Surrogate-model predictions

Q: What does estimated r2SCAN+rVV10 give for P-62m Pt2Ge(11-21) on R-3m PtCoO2(0001)?
A: The work of separation per unit area is 4.42 J/m2.

Q: What does estimated r2SCAN+rVV10 give for Ir (100) deposited on Bi2Te2S (0001) (remark: this method failed a lab check: work of separation)?
A: The work of separation per unit area is 1.71 J/m2.